# Learned estimates of DFT results for materials that may not exist

At the ML-r2SCAN+rVV10 level, amorphous In69Si14Sn13Hf4 oxide (remark: a learned potential made the glass) shows a Young's modulus of 105 GPa.

At the ML-DFT-r2SCAN level, non-crystalline Al12Mo66Nb8Ti14 (remark: a learned potential made the glass; the modulus is about 15% above a fully relaxed glass's) shows a Young's modulus of 148 GPa.

At the ML-r2SCAN+rVV10 level, amorphous Nb47B21Fe14H18 at 2.564 g/cm³ (remark: a learned potential made the glass) shows a Young's modulus of 222 GPa.

At the ML-r2SCAN+rVV10 level, Hf0.83Y0.09Ca0.08O1.875 glass (remark: a learned potential made the glass) shows a Young's modulus of 139 GPa.

According to ML-r2SCAN+rVV10, S45Se12Si18Te25 glass (remark: a learned potential made the glass) has a Young's modulus of 14.1 GPa.

At the ML-DFT-r2SCAN level, amorphous Co71Nb10Si15Al4 (remark: a learned potential made the glass; the modulus is about 15% above a fully relaxed glass's) shows a Young's modulus of 170 GPa.

At the ML-r2SCAN+rVV10 level, amorphous Te64B36 oxide (remark: a learned potential made the glass) shows a Young's modulus of 46.3 GPa.

At the ML-r2SCAN+rVV10 level, Ti0.72Al0.28O1.86 glass (remark: a learned potential made the glass) shows a Young's modulus of 135 GPa.

At the ML-r2SCAN+rVV10 level, Y0.57Ca0.37P0.06O1.375 glass (remark: a learned potential made the glass) shows a Young's modulus of 91 GPa.

At the ML-r2SCAN+rVV10 level, Ge34S12Ta27Te27 glass (remark: a learned potential made the glass) shows a Young's modulus of 53 GPa.

According to ML-r2SCAN+rVV10, Ag56As14Si30 glass (remark: a learned potential made the glass) has a Young's modulus of 58 GPa.

At the ML-DFT-r2SCAN level, non-crystalline Fe47La10Mg13P30 (remark: a learned potential made the glass; the modulus is about 15% above a fully relaxed glass's) shows a Young's modulus of 98 GPa.

At the ML-r2SCAN+rVV10 level, Sn0.65Zn0.27Zr0.08O1.73 glass (remark: a learned potential made the glass) shows a Young's modulus of 123 GPa.

According to ML-DFT-r2SCAN, non-crystalline Al17Nb26Ta57 (remark: a learned potential made the glass; the modulus is about 15% above a fully relaxed glass's) has a Young's modulus of 140 GPa.

According to ML-r2SCAN+rVV10, Hf0.47Zr0.35Y0.18OxNy glass (N/(N+O) = 0.5) (remark: a learned potential made the glass) has a Young's modulus of 146 GPa.

According to ML-r2SCAN+rVV10, amorphous Hf61Mo39 oxynitride with 39% N (remark: a learned potential made the glass) has a Young's modulus of 145 GPa.

According to ML-r2SCAN+rVV10, La0.72Si0.28O1.64 glass (remark: a learned potential made the glass) has a Young's modulus of 78 GPa.

At the ML-r2SCAN+rVV10 level, amorphous B52Zn28Fe20 oxide (remark: a learned potential made the glass) shows a Young's modulus of 66 GPa.

At the ML-r2SCAN+rVV10 level, Sc47Se53 glass (remark: a learned potential made the glass) shows a Young's modulus of 62 GPa.

According to ML-r2SCAN+rVV10, Si0.72C0.28 glass (2.454 g/cc) (remark: a learned potential made the glass) has a Young's modulus of 157 GPa.

At the ML-DFT-r2SCAN level, non-crystalline Ca68La24Mg8 (remark: a learned potential made the glass; the modulus is about 15% above a fully relaxed glass's) shows a Young's modulus of 19.3 GPa.

According to ML-r2SCAN+rVV10, Si0.93B0.07OxNy glass (N/(N+O) = 0.35) (remark: a learned potential made the glass) has a Young's modulus of 119 GPa.

According to ML-r2SCAN+rVV10, Si0.59Mg0.35Y0.06OxNy glass (N/(N+O) = 0.44) (remark: a learned potential made the glass) has a Young's modulus of 144 GPa.

According to ML-r2SCAN+rVV10, Ge43Se9Te48 glass (remark: a learned potential made the glass) has a Young's modulus of 26.0 GPa.

At the ML-r2SCAN+rVV10 level, La17S83 glass (remark: a learned potential made the glass) shows a Young's modulus of 21.4 GPa.

According to ML-r2SCAN+rVV10, amorphous La75Sc25 oxide (remark: a learned potential made the glass) has a Young's modulus of 86 GPa.

According to ML-r2SCAN+rVV10, In0.43Sn0.3Ti0.19W0.08O1.865 glass (remark: a learned potential made the glass) has a Young's modulus of 109 GPa.

According to ML-r2SCAN+rVV10, amorphous Si57Al43 oxynitride with 29% N (remark: a learned potential made the glass) has a Young's modulus of 145 GPa.

According to ML-r2SCAN+rVV10, B0.59Si0.41OxNy glass (N/(N+O) = 0.5) (remark: a learned potential made the glass) has a Young's modulus of 98 GPa.

At the ML-r2SCAN+rVV10 level, As29Nb22Se49 glass (remark: a learned potential made the glass) shows a Young's modulus of 30.0 GPa.

According to ML-r2SCAN+rVV10, amorphous Hf97La3 oxide (remark: a learned potential made the glass) has a Young's modulus of 148 GPa.

According to ML-r2SCAN+rVV10, B12C88 glass (2.933 g/cc) (remark: a learned potential made the glass) has a Young's modulus of 608 GPa.